Machine-learning estimates, not calculations

orthorhombic distrontium silicide (010) with a hexagonal molybdenum phosphide (10-10) overlayer / ML-estimated r²SCAN+rVV10 (remark: this method failed a lab check: work of separation) / work of separation: 2.06 J/m²